formula; space group; system; method; result
Hf4SiC2(130); Cmcm; -; ML-RPBE; hydrogen adsorption energy calculated with the RPBE functional -1.24 eV
ScNi2P; P63/mmc; (0001) surface; ML-RPBE; hydrogen adsorption energy calculated with the RPBE functional -0.81 eV
ZnCu4Ti2(101); Immm; -; ML-r²SCAN; *OOH adsorption energy ΔE from r2SCAN 2.04 eV
ScRu2GaTe2(111); P-4m2; -; an ML model of the study of adsorption in HSE06 (starting from r²SCAN's structures); energy of adsorption of NH3 from the Heyd–Scuseria–Ernzerhof (HSE06) functional -1.08 eV
Cr3LuMg2S8(0001); R-3m; -; an ML model of the study of adsorption in HSE06+D4 (starting from r²SCAN+rVV10's structures); CO adsorption energy (HSE06+D4) -0.86 eV
LiPH2S2; C2/m; (312) surface; an ML model of the study of adsorption in HSE06+D4 (starting from r²SCAN+rVV10's structures); energy of adsorption of hydrogen from D4-corrected HSE06 1.20 eV
Zr2MnNi2; Immm; (001) surface; an ML model of the study of adsorption in HSE06 (starting from r²SCAN's structures); energy of adsorption of H2O from the Heyd–Scuseria–Ernzerhof (HSE06) functional -0.90 eV
RuSc5C4(401); C2/m; -; ML-RPBE; oxygen adsorption energy calculated with the RPBE functional -2.98 eV
Fe2Mn6Sc9Zr5(001); Pmmm; -; an ML model of the study of adsorption in HSE06+D4 (starting from r²SCAN's structures); energy of adsorption of hydrogen from D4-corrected HSE06 -1.13 eV
NaTl3Th2Te6; C2/m; (20-1) surface; an ML model of the study of adsorption in HSE06 (starting from r²SCAN+rVV10's structures); S adsorption energy (HSE06) 0.09 eV
SrBa2O3(10-12); P-3m1; -; an ML model of the study of adsorption in HSE06+D4 (starting from r²SCAN+rVV10's structures); CO adsorption energy (HSE06+D4) -0.83 eV
Zn3InN3; Cmc21; (110) surface; an ML model of the study of adsorption in HSE06 (starting from r²SCAN's structures); Cl adsorption energy (HSE06) -0.52 eV
SnFe3(111); Pm-3m; -; ML-RPBE; oxygen adsorption energy calculated with the RPBE functional -0.26 eV
Al2TiC2(001); Immm; -; ML-r²SCAN; r2SCAN-calculated hydrogen adsorption energy ΔE_H -0.75 eV
RuCaB(001); P4/nmm; -; ML-r²SCAN; r2SCAN-calculated hydrogen adsorption energy ΔE_H -0.66 eV
Ni6Se(0001); P-31c; -; an ML model of the study of adsorption in HSE06+D4 (starting from r²SCAN's structures); energy of adsorption of sulfur from D4-corrected HSE06 -1.17 eV
Rh14Pd7Bi2Ba3Se(0001); P3m1; -; ML-BEEF-vdW, on RPBE's structures; E_ads(N) from BEEF-vdW 1.05 eV
MnBa2O3(001); Pnma; -; ML-RPBE; sulfur adsorption energy calculated with the RPBE functional -1.05 eV
Co8Fe2Ga22La3Ge3(111); F-43m; -; ML-RPBE; sulfur adsorption energy calculated with the RPBE functional -1.61 eV
BeFeO3; Pm-3m; (100) surface; an ML model of the study of adsorption in HSE06+D4 (starting from r²SCAN's structures); energy of adsorption of hydrogen from D4-corrected HSE06 -1.87 eV
Cd6BiPt10Au2; P4/mmm; (113) surface; ML-RPBE; nitrogen adsorption energy calculated with the RPBE functional 1.07 eV
Ta11W5; Pm-3m; (110) surface; ML-r²SCAN; r2SCAN-calculated fluorine adsorption energy ΔE_F -2.18 eV
Al5Pt2Sr(110); P4/mmm; -; ML-r²SCAN; r2SCAN-calculated fluorine adsorption energy ΔE_F -2.42 eV
Sn2InMg2(201); P4/mbm; -; ML-RPBE; hydrogen adsorption energy calculated with the RPBE functional 0.19 eV
Ce3YAs4(310); C2; -; ML-RPBE; hydrogen adsorption energy calculated with the RPBE functional -0.01 eV
ZnPt4O5(150); Immm; -; ML-RPBE; *OH adsorption energy ΔE from RPBE 0.28 eV
CoRh3Ti2(001); C2/m; -; ML-RPBE; *CO adsorption energy ΔE from RPBE -1.70 eV
VTiO4(010); Cmmm; -; ML-RPBE; *OH adsorption energy ΔE from RPBE 0.47 eV
HgAg2GeTe3Se(010); Cm; -; an ML model of the study of adsorption in HSE06 (starting from r²SCAN's structures); Cl adsorption energy (HSE06) 0.02 eV
Ta2ZrGe(010); Pmm2; -; an ML model of the study of adsorption in HSE06+D4 (starting from r²SCAN's structures); energy of adsorption of hydrogen from D4-corrected HSE06 -1.22 eV
PdS; P42/m; (210) surface; ML-r²SCAN; *H2O adsorption energy ΔE from r2SCAN -0.76 eV
Cr3Fe(110); Fm-3m; -; ML-RPBE; hydrogen adsorption energy calculated with the RPBE functional -0.69 eV